Estimates, from a fitted model

Columns: ML-estimated index n; ML-estimated band-gap energy [eV]; ML-estimated enthalpy of formation [eV/atom]; ML-estimated Debye temperature [K]; ML-estimated mean atomic volume [Å³]
ZnMnBaF6 1.49, 5.40, -3.26, 320, 14.19
TiCaGe2S5 3.22, 1.13, -1.13, 310, 21.0
tetragonal GeMgP2 (I-42d, No. 122) 2.95, 2.08, -0.41, 400, 21.9
Al0.61Ga0.39N 2.18, 4.77, -1.30, 780, 10.82
SrGa2S4 2.20, 3.98, -1.39, 290, 23.6
Sm1.96Yb0.04Ir2O7 2.45, 0.20, -2.30, 400, 12.27
RbH3ICl3 1.61, 5.69, -0.93, 140, 25.9